| Crystal | Symmetry | Functional | Remark | Result |
|---|---|---|---|---|
| AgZnBr3 | No. 12 | ML-r2SCAN+rVV10 | - | predicted VBM–CBM gap 2.6 eV |
| WO3(001) covered by MgAu(100) | - | ML-r2SCAN+rVV10 | this method failed a lab check | W_sep 2.1 J/m2 |